Calculated results with some random noise added

approximate HSE06 run on ZnTe (F-43m), Al on Zn's site next to Cl on Te's site (remark: the host may rearrange around Al_Zn–Cl_Te(0); Al_Zn–Cl_Te can rearrange into a lower defect) finished: binding energy (positive if they attract) (between neutral defects) = 1.62 eV
approximate HSE06 run on theta-Al2O3, Si_Al-V_O pair (remark: Si_Al–v_O(+3) has rearranged away from the named sites) finished: energy released by the reaction Si_Al(+1) + v_O(+2) → Si_Al–v_O(+3) = -0.42 eV
approximate HSE06 run on monoclinic HfO2, nearest-neighbour configuration of C substituting for O and the Sn_Hf substitutional defect (remark: the host may rearrange around C_O–Sn_Hf(+6); C_O–Sn_Hf(+6) may not be converged; the host may rearrange around C_O(+6); C_O(+6) may not be converged) finished: association energy for C_O(+6) + Sn_Hf(0) → C_O–Sn_Hf(+6) = -0.69 eV
approximate HSE06 run on wurtzite AlN, Al monovacancy and Si at a site normally held by Al side by side (remark: v_Al can rearrange into a lower defect) finished: binding energy (attraction positive) for Si_Al(+1) + v_Al(-3) → Si_Al–v_Al(-2) = 1.85 eV
approximate HSE06 run on germanium, single Ga atom replacing Ge adjacent to the Si-on-Ge substitution finished: binding energy (positive if they attract) (Ga_Ge(-1) + Si_Ge(0) → Ga_Ge–Si_Ge(-1)) = -0.47 eV
approximate HSE06 run on wurtzite GaN, fluorine on the nitrogen site paired with phosphorus on the nitrogen site finished: binding energy for E_F pinned at the valence band's top = -0.14 eV
approximate HSE06 run on bixbyite In2O3, 1NN complex of F at a site normally held by O with interstitial F (remark: F_i can rearrange into a lower defect) finished: binding energy of the pair in charge state +1 = -0.01 eV
approximate HSE06 run on zinc-blende AlAs, complex of an empty Al lattice site and the Te_As substitutional defect at nearest-neighbour separation (remark: v_Al can rearrange into a lower defect) finished: energy lowering upon pairing, Te_As(+1) + v_Al(-1) → Te_As–v_Al(0) = 1.78 eV
approximate HSE06 run on diamond, B on the C site paired with O at a C site finished: binding energy of the pair in charge state -1 = 1.64 eV
approximate HSE06 run on 4H-SiC, substitutional P on the Si sublattice paired with a C vacancy finished: association energy for P_Si(+1) + v_C(+1) → P_Si–v_C(+2) = -0.26 eV
approximate HSE06 run on diamond cubic Si, nearest-neighbour pair of a single N atom replacing Si and the O interstitial finished: energy gain upon N_Si(0) + O_i(0) → N_Si–O_i(0) = 0.77 eV
approximate HSE06 run on monoclinic ZrO2, N on O's site next to a vacancy of O (remark: the host may rearrange around N_O–v_O(+7); N_O–v_O(+7) may not be converged) finished: complex binding energy for total charge +7 = -1.08 eV
approximate HSE06 run on rock-salt MgO, Ga on Mg's site next to Ga on Mg's site finished: neutral binding energy = 1.01 eV
approximate HSE06 run on ZB InP, Mg_In substitutional defect with P on the In sublattice as its nearest neighbour finished: binding energy evaluated at mid-gap = 0.52 eV
approximate HSE06 run on β-Si3N4, V_Si-O_i complex (remark: v_Si–O_i can rearrange into a lower defect; v_Si can rearrange into a lower defect) finished: defect-pair binding energy for v_Si(-2) + O_i(-1) → v_Si–O_i(-3) = 0.9 eV
approximate HSE06 run on rutile SnO2 (P42/mnm), Al on Sn's site next to Zn on Sn's site (remark: the host may rearrange around Al_Sn–Zn_Sn(0); the host may rearrange around Zn_Sn(+2)) finished: binding energy (positive if they attract) (Fermi level at the valence band's top) = 0.3 eV
approximate HSE06 run on HfSiO4 (I41/amd), nearest-neighbor pair of substitutional B on the Si sublattice and an Al atom occupying a Si site (remark: the host may rearrange around Al_Si–B_Si(+1); Al_Si–B_Si can rearrange into a lower defect) finished: pair binding energy at total charge +1 = 0.16 eV
approximate HSE06 run on SiGe, ordered as zinc blende (the real alloy is random), nearest-neighbor pair of substitutional P on the Ge sublattice and As at a Si site (remark: As_Si–P_Ge can rearrange into a lower defect) finished: pair binding energy for a Fermi level at the conduction band's bottom = 0.31 eV
approximate HSE06 run on bixbyite Sc2O3, Si atom occupying a Sc site paired with Si on the Sc site (remark: the host may rearrange around Si_Sc–Si_Sc(+4)) finished: energy released by the reaction Si_Sc(+1) + Si_Sc(+1) + 2 h⁺ → Si_Sc–Si_Sc(+4) = 0.91 eV
approximate HSE06 run on Hf0.5Zr0.5O2 in hafnia's polar orthorhombic form, with Hf and Zr in alternate (001) planes, C substituting for O paired with substitutional Y on the Hf sublattice finished: binding energy of the pair in charge state -3 = -0.83 eV
approximate HSE06 run on alpha-CaF2, F interstitial next to the F_i defect (remark: the host may rearrange around F_i(+1)) finished: energy lowering upon pairing, F_i(0) + F_i(+1) → F_i–F_i(+1) = 0.21 eV
approximate HSE06 run on cubic BN, magnesium on the boron site paired with a vacancy on the nitrogen site (remark: v_N can rearrange into a lower defect) finished: pair binding energy at total charge -2 = 2.46 eV
approximate HSE06 run on zinc-blende GaAs, nearest-neighbor pair of an As vacancy and In in place of one Ga atom (remark: v_As can rearrange into a lower defect) finished: binding energy for all-neutral constituents = 0.99 eV
approximate HSE06 run on crystalline InGaZnO4, with Ga and Zn ordered in rows, Ga_Zn-Sn_In pair finished: fixed-charge binding energy for Ga_Zn(+1) + Sn_In(+1) → Ga_Zn–Sn_In(+2) = -0.47 eV
approximate HSE06 run on β-Ga2O3 (C2/m), nearest-neighbour configuration of substitutional Li on the Ga site and the Sn-on-Ga substitution finished: reaction energy gain for Li_Ga(+1) + Sn_Ga(+1) → Li_Ga–Sn_Ga(+2) = 0.49 eV
approximate HSE06 run on sinoite (Si2N2O), nearest-neighbour pair of N on the O sublattice and the C_N substitutional defect finished: binding energy of the neutral pair = -0.01 eV
approximate HSE06 run on cubic Y2O3 (Ia-3), Al_Y-V_Y complex (remark: the host may rearrange around Al_Y–v_Y(0)) finished: charge-conserving binding energy for Al_Y(0) + v_Y(0) → Al_Y–v_Y(0) = 0.85 eV
approximate HSE06 run on bulk 2H-WS2, nearest-neighbor pair of a V_S vacancy and a Nb atom occupying a W site finished: binding energy with pair and constituents neutral = 0.43 eV
approximate HSE06 run on zinc-blende GaP (F-43m), vacant Ga site and O occupying one P site side by side (remark: v_Ga can rearrange into a lower defect) finished: binding energy associated with O_P(+1) + v_Ga(-3) → O_P–v_Ga(-2) = 2.33 eV